Rough figures, taken from calculations and perturbed at random

{"formula": "IGZO", "sg": "No. 10", "case": "vacancy–tin defect pair (V_{In}–Sn_{Ga}), alloy with ordered site occupancy", "xc": "approximate DFT-HSE06", "remark": "Sn_Ga–v_In(-1) can rearrange into a lower defect; Sn_Ga–v_In(-2) can rearrange into a lower defect; Sn_Ga–v_In can rearrange into a lower defect", "(−1/−2) double acceptor level above the valence band [eV]": 0.97}
{"formula": "cubic Y2O3", "sg": "Ia-3", "case": "Al on Y's site next to Ge on Y's site", "xc": "approximate DFT-HSE06", "remark": "some electrons of Al_Y–Ge_Y(-3) may be the host's own; some electrons of Al_Y–Ge_Y(-5) may be the host's own; Al_Y–Ge_Y(-5) may not be converged", "(−3/−5) transition level above the valence band [eV]": 5.58}